{"formula": "Si32.7Ge2.5O53.8N11 glass", "xc": "ML-DFT (r2SCAN)", "remark": "a learned potential made the glass", "static dielectric constant": 4.62}
{"formula": "amorphous Sn75Ga13P12 oxide", "xc": "ML-DFT (r2SCAN)", "remark": "a learned potential made the glass", "static dielectric constant": 13.0}
{"formula": "germanium-tellurium-selenium glass (40 at.% Ge, 46 at.% Te and 14 at.% Se)", "xc": "ML-DFT (r2SCAN)", "remark": "a learned potential made the glass", "static dielectric constant": 24.0}
{"formula": "Si21.9B15.2Ba7.6O17.7N37.6 glass", "xc": "ML-DFT (r2SCAN)", "remark": "a learned potential made the glass", "static dielectric constant": 8.5}
{"formula": "(Zr0.51Te0.49)O2 glass", "xc": "ML-DFT (r2SCAN)", "remark": "a learned potential made the glass", "static dielectric constant": 18.7}
{"formula": "amorphous As16Ge54Se30", "xc": "ML-DFT (r2SCAN)", "remark": "a learned potential made the glass", "static dielectric constant": 20.7}
{"formula": "Si-Mg-P-O glass (cation ratio Si:Mg:P = 63:26:11)", "xc": "ML-DFT (r2SCAN)", "remark": "a learned potential made the glass", "static dielectric constant": 5.15}
{"formula": "boron-tellurium-selenium glass (4 at.% B, 9 at.% Te and 87 at.% Se)", "xc": "ML-DFT (r2SCAN)", "remark": "a learned potential made the glass", "static dielectric constant": 10.1}
{"formula": "Zr-W-O glass (cation ratio Zr:W = 57:43)", "xc": "ML-DFT (r2SCAN)", "remark": "a learned potential made the glass", "static dielectric constant": 15.8}
{"formula": "Hf-Zr-Lu-O glass (cation ratio Hf:Zr:Lu = 55:38:7)", "xc": "ML-DFT (r2SCAN)", "remark": "a learned potential made the glass", "static dielectric constant": 20.7}
{"formula": "amorphous Al53Zr19La15Co13 oxide", "xc": "ML-DFT (r2SCAN)", "remark": "a learned potential made the glass", "static dielectric constant": 14.8}
{"formula": "Sn-Ga-Al-O glass (cation ratio Sn:Ga:Al = 74:17:9)", "xc": "ML-DFT (r2SCAN)", "remark": "a learned potential made the glass", "static dielectric constant": 13.8}
{"formula": "germanium-phosphorus-tellurium glass (41 at.% Ge, 33 at.% P and 26 at.% Te)", "xc": "ML-DFT (r2SCAN)", "remark": "a learned potential made the glass", "static dielectric constant": 27.7}
{"formula": "antimony-selenium-sulfur glass (31 at.% Sb, 45 at.% Se and 24 at.% S)", "xc": "ML-DFT (r2SCAN)", "remark": "a learned potential made the glass", "static dielectric constant": 21.8}
{"formula": "Nb31.8O45.7N22.5 glass", "xc": "ML-DFT (r2SCAN)", "remark": "a learned potential made the glass", "static dielectric constant": 30.8}
{"formula": "Ge/Nb-doped TiO2 glass (13 cation % Ge and 6 cation % Nb)", "xc": "ML-DFT (r2SCAN)", "remark": "a learned potential made the glass", "static dielectric constant": 25.5}